Machine-learning estimates.

With ML-r2SCAN meta-GGA, we obtain for BaZnGaAu₃ [I4̄3m] an estimated electronic band gap of 0.00 eV.
With ML-r²SCAN+rVV10, we obtain for amorphous Mg87Al8Bi5 oxide (remark: a learned potential made the glass) a mass density of 3.46 g/cm³.
With ML-r2SCAN meta-GGA, we obtain for the CeCo₃B₂(101̄0) surface [P6/mmm] a workfunction of 3.53 eV.
With ML-r²SCAN+rVV10, we obtain for indium tin zinc boron oxide glass (In₀.₃₆Sn₀.₂₅Zn₀.₂₁B₀.₁₈O₁.₅₂) (remark: a learned potential made the glass) a mass density of 5.98 g/cm³.
With ML-r2SCAN meta-GGA, we obtain for IrAlZn₆ [Pmm2] a Drude plasma energy ħΩ_p of 5.45 eV.
Calculations on LaTiF₇ [P2₁/c] with ML-r2SCAN meta-GGA yield a valence-band hole effective mass of 22.2 m_0.
With ML-r²SCAN+rVV10 with HSE06 band edges, we obtain for Pm3̄m scandium trialuminide (111)/I4₁/a SrZnF₄(001) (remark: this method failed a lab check) a Schottky barrier height for electrons of 1.44 eV.
With ML-r2SCAN meta-GGA, we obtain for the Li₃TaSe₄(1 1 0) surface [I4̄3m] an ionization potential (IP) of 5.39 eV.
With ML-r²SCAN with HSE06's shift, we obtain for amorphous Al73Y27 oxide (remark: a learned potential made the glass; this method failed a lab check) an estimated Tauc gap of 5.79 eV.
With ML-r2SCAN meta-GGA, we obtain for Sc3Mg2Pd3 [P4/mmm] a Drude plasma energy ħΩ_p of 4.27 eV.
With ML-r²SCAN+U, we obtain for LiNi2GaO4 [P41] an electron band mass of 0.69 m_0.
With ML-r²SCAN on a learned potential's paths, we obtain for Oᵢ diffusion in Ca₃Cr₂InO₂ [P6₃/mmc] (path: the easiest) a barrier height for migration of 0.94 eV.
Calculations on the ordered Si₁.₈Ge₁.₂AgAu(1 0 2) surface [I4̄2m] with ML-r2SCAN meta-GGA yield a workfunction of 4.76 eV.
With ML-r2SCAN meta-GGA, we obtain for the Sr₂Bi₂O₂S₃(2 0 1̄) surface [C2/m] (from the bulk band edges) an ionization potential (IP) of 4.96 eV.
Calculations on ZnMnF4 [P21/c] (at 300 K) with ML-r²SCAN+U yield a kL (no isotope scattering) of 5.0 W/m·K.
Calculations on Ag₅OF₄ [I4/m] with ML-HSE06 hybrid DFT yield an estimated electronic band gap of 0.00 eV.
With ML-r2SCAN meta-GGA, we obtain for CsNaPbO3 [Cmcm] an estimated electronic band gap of 1.69 eV.
Calculations on Si-O-Ca-H glass (24 at.% O, 21 at.% Ca and 16 at.% H, balance Si, 2.369 g/cc) with ML-r²SCAN+rVV10 (remark: a learned potential made the glass) yield a modulus of elasticity in tension of 81 GPa.
Calculations on monolayer WSe2 on AuAl2(111) with ML-r²SCAN+rVV10 with HSE06 band edges (remark: this method failed a lab check) yield a Schottky barrier height for electrons of 0.73 eV.
With ML-r2SCAN meta-GGA, we obtain for Nb3Ge [I-4] (remark: without LO-TO splitting) a top zone-centre optical mode of 289 1/cm.
With ML-r²SCAN+rVV10 with HSE06 band edges, we obtain for Pm3̄m ScPt₃(110)/Fd3̄m zinc gallate (110) (remark: this method failed a lab check) a Schottky barrier height for electrons of 1.16 eV.
Calculations on the Al₄SiO₈(2 0 1̄) surface [C2/m] (from the bulk band edges) with ML-HSE06 hybrid DFT yield an ionization potential (IP) of 10.44 eV.
With ML-r2SCAN meta-GGA, we obtain for the (001) surface of AgSbTe4 [Cmcm] a specific surface energy of 0.18 J/m^2.
Calculations on LiMg2AlTeSe3 [R-3m] with ML-r²SCAN+rVV10 yield an estimated electronic band gap of 1.58 eV.
With ML-r2SCAN meta-GGA, we obtain for the (01-15) surface of Li4Ge4Si2Te5 [P-3m1] a specific surface energy of 0.43 J/m^2.
Calculations on La₃InO [C2] with ML-r2SCAN meta-GGA (remark: without LO-TO splitting) yield a top zone-centre optical mode of 310 1/cm.
With ML-DFT (PBEsol), we obtain for V2Ir7Ru2Rh9 [P4/mmm] a bulk modulus B of 332 GPa.
Calculations on Al on Mg's site in BaMg5As4 [P-3m1] with ML-r²SCAN with HSE06 band edges (remark: further charges may be stable) yield a (+1/0) level relative to the valence band maximum of 1.37 eV.
Calculations on amorphous Hf72Cu28 oxynitride with 59% N with ML-r²SCAN+rVV10 (remark: a learned potential made the glass) yield a mass density of 9.39 g/cm³.
Calculations on Ibam silicon diselenide (010)/Pnma strontium stannate (010) with ML-r²SCAN+rVV10 with HSE06 band edges yield a valence-band offset (SiSe₂ minus SrSnO₃) of -0.14 eV.
With ML-r2SCAN meta-GGA, we obtain for Fe₁₂Bi₆O₂₅ [C2] a shear modulus G of 46.8 GPa.
Calculations on AgLaCuSi [R3m] with ML-r2SCAN meta-GGA yield a heat of formation of -0.39 eV atom⁻¹.